README: all listed values are machine-learned estimates of what the stated method would give and should not be cited as calculations or measurements. Some random noise has been added.

For a cluster of one Se and two Sb substituted next to a vacancy in elemental silicon, the estimated hybrid DFT (HSE06) vacancy-dopant cluster binding energy (amount by which the neutral cluster lies below all its isolated neutral parts) is 5.8 eV.
For the sequential binding energy (energy with which the preformed neutral cluster holds one further neutral interstitial) for the Ag_i defect trapped by the AlV complex in diamond-cubic Ge (Fd-3m), the estimated hybrid DFT (HSE06) value is 2.75 eV.
Question: For a single Ta interstitial added to the N3V cluster in diamond cubic Si (Fd-3m) (remark: all defects neutral), what is the binding energy of the added interstitial in estimated hybrid DFT (HSE06)? Answer: 1.63 eV.
Estimated hybrid DFT (HSE06) binding energy (positive if they attract) (between neutral defects) for Al_i-Ti_i in α-germanium: 1.7 eV.
For a defect pair of a chlorine interstitial defect and substitutional iron (Cl_i–Fe_Ge) in α-germanium, estimated hybrid DFT (HSE06) gives the binding energy E_b (neutral defects, > 0 is attractive) as 0.95 eV.
This section concerns a vacancy with one P on neighbouring lattice sites in diamond cubic Si after capturing interstitial Li (remark: all defects neutral), whose incremental interstitial binding energy in estimated hybrid DFT (HSE06) is about 2.4 eV.
The estimated hybrid DFT (HSE06) total vacancy-dopant binding energy for a cluster of one In and one Ga substituted next to a vacancy in Si (remark: all defects neutral) is about 3.40 eV.
With the estimated hybrid DFT (HSE06) functional, the interstitial trapping energy for a dopant-vacancy complex of composition SeV in diamond cubic Si (Fd-3m) after capturing the Ni interstitial (remark: all defects neutral) works out to 3.3 eV.
Estimated hybrid DFT (HSE06) total binding energy (neutral cluster relative to all its separate neutral parts, positive if bound) for the vacancy-centred InZnV cluster in Ge: 2.5 eV.
Property: binding energy of the complex (neutral pair from neutral constituents, positive means attraction); system: the Nb_{Ge}-Nb_{Ge} associate in zinc blende Si0.5Ge0.5 (F-43m, alloy in an ordered configuration); estimated hybrid DFT (HSE06) value: 0.68 eV.
Estimated hybrid DFT (HSE06) predicts the total binding energy for the ZnGa3V complex in diamond cubic Si (Fd-3m) (remark: all defects neutral) to be 5.76 eV.
The estimated hybrid DFT (HSE06) result for the binding energy (positive if they attract) (between neutral defects) of the $\mathrm{La_{Ge}}$–$\mathrm{Ru_{i}}$ complex in zinc-blende Si$_{0.5}$Ge$_{0.5}$ (atomically ordered alloy) is 2.5 eV.
Evaluating the E_bind (positive means attraction) for neutral defects for a nearest-neighbor Ca_Ge–Ca_Ge pair in zinc-blende Si0.5Ge0.5 (an ordered alloy) with estimated hybrid DFT (HSE06) gives about 1.95 eV.
Turning to the Ta_{i}–F_{Si} pair in zinc-blende SiGe (F-43m, #216, ordered alloy phase), the estimated hybrid DFT (HSE06) association energy for neutral pair from neutral constituents (energy cost of separating the pair) amounts to 2.46 eV.
